Surrogate-model predictions

We ran ML-r2SCAN+rVV10 on P6222 TaGe2(10-11) on Fm-3m Al(110) and found that its work of separation is 2.23 J/m².

When Cmcm Y3Ge4(001) on Pnma PtSi(101) is calculated with ML-r2SCAN+rVV10, the work of separation is 2.28 J/m².

We ran ML-r2SCAN+rVV10 on a tetragonal AgAlS2(110)/orthorhombic LaAsTe(001) stack and found that its work of separation is 0.77 J/m².

When a monoclinic HfTe3(001)/cubic BaSnO3(100) stack is calculated with ML-r2SCAN+rVV10 (remark: this method failed a lab check: work of separation), the work of separation is 0.51 J/m².

When a hexagonal Ti2AlN(0001)/cubic LaPb3(111) stack is calculated with ML-r2SCAN+rVV10, the work of separation is 2.79 J/m².

When a hexagonal NdGa2(0001)/trigonal SiTe2(0001) stack is calculated with ML-r2SCAN+rVV10, the work of separation is 2.04 J/m².

When a trigonal Ta2N(0001)/cubic BN(111)A stack is calculated with ML-r2SCAN+rVV10 (remark: this method failed a lab check: work of separation), the work of separation is 5.03 J/m².

When a tetragonal TaP(103)/cubic PrH2(110) stack is calculated with ML-r2SCAN+rVV10, the work of separation is 1.73 J/m².

When a cubic FeNi3(110)/cubic LuN(100) stack is calculated with ML-r2SCAN+rVV10 (remark: this method failed a lab check: work of separation), the work of separation is 2.98 J/m².

We ran ML-r2SCAN+rVV10 on a cubic NdTe(100)/rhombohedral Ni3C(10-14) stack and found that its work of separation is 2.54 J/m².

We ran ML-r2SCAN+rVV10 on a cubic LuRh2(111)/hexagonal V2AlC(0001) stack and found that its work of separation is 5.15 J/m².

We ran ML-r2SCAN+rVV10 on a monoclinic In2Si2O7(010)/cubic CeO2(111) stack and found that its work of separation is 1.16 J/m².

We ran ML-r2SCAN+rVV10 on a tetragonal Sn(100)/hexagonal Cr2AlC(0001) stack and found that its work of separation is 3.15 J/m².

When the V(110)/ZrN(110) (rock salt structure) interface is calculated with ML-r2SCAN+rVV10 (remark: this method has passed no lab check, and failed one on pairs that react), the work of separation is 4.22 J/m².

We ran ML-r2SCAN+rVV10 on an orthorhombic Bi2Al4O9(100)/cubic GaAs(100) stack and found that its work of separation is 1.02 J/m².

We ran ML-r2SCAN+rVV10 on a rhombohedral PrAlO3(01-12)/monoclinic As2Te3(001) stack and found that its work of separation is 0.71 J/m².

We ran ML-r2SCAN+rVV10 on a hexagonal GaN(11-20)/TiO2(101) [I41/amd] stack and found that its work of separation is 0.86 J/m².

When a tetragonal Ta3B2(100)/TaN(10-10) [P-6m2] stack is calculated with ML-r2SCAN+rVV10, the work of separation is 3.48 J/m².

We ran ML-r2SCAN+rVV10 on a tetragonal NbGa3(001)/cubic Li(110) stack and found that its work of separation is 2.04 J/m².

We ran ML-r2SCAN+rVV10 on a hexagonal Hf2S(0001)/hexagonal Zr(10-11) stack and found that its work of separation is 4.15 J/m².

When a cubic Ba3SnO(100)/tetragonal FePt(100) stack is calculated with ML-r2SCAN+rVV10, the work of separation is 2.25 J/m².

When a cubic Na(111)/hexagonal AuSn(0001) stack is calculated with ML-r2SCAN+rVV10, the work of separation is 1.81 J/m².

When a hexagonal Mg(10-10)/orthorhombic Cu2CdSiSe4(010) stack is calculated with ML-r2SCAN+rVV10 (remark: this method failed a lab check: work of separation), the work of separation is 0.68 J/m².

When a hexagonal WS2(0001)/trigonal SrMg2N2(0001) stack is calculated with ML-r2SCAN+rVV10, the work of separation is 0.56 J/m².

When a trigonal IrGe4(0001)/monoclinic Pd7Se2(100) stack is calculated with ML-r2SCAN+rVV10, the work of separation is 2.81 J/m².

We ran ML-r2SCAN+rVV10 on Fm-3m RbBr(100) on P4/mbm RbAlF4(001) and found that its work of separation is 0.19 J/m².

We ran ML-r2SCAN+rVV10 on a cubic ThTe(110)/cubic Fe4N(111) stack and found that its work of separation is 2.71 J/m².

When a trigonal HfTe2(0001)/cubic PtAl(111) stack is calculated with ML-r2SCAN+rVV10, the work of separation is 1.32 J/m².

We ran ML-r2SCAN+rVV10 on a trigonal GeO2(10-10)/orthorhombic Ge2ON2(110) stack and found that its work of separation is 3.3 J/m².

We ran ML-r2SCAN+rVV10 on a cubic Ni(100)/orthorhombic Mg2SiO4(010) stack (remark: this method failed a lab check: work of separation) and found that its work of separation is 1.36 J/m².

When Cmcm YSi(010) on C2/m As2Te3(001) is calculated with ML-r2SCAN+rVV10 (remark: this method failed a lab check: work of separation), the work of separation is 1.92 J/m².

We ran ML-r2SCAN+rVV10 on Pm-3m FeRh(100) on I4/m Nb5Se4(110) and found that its work of separation is 2.21 J/m².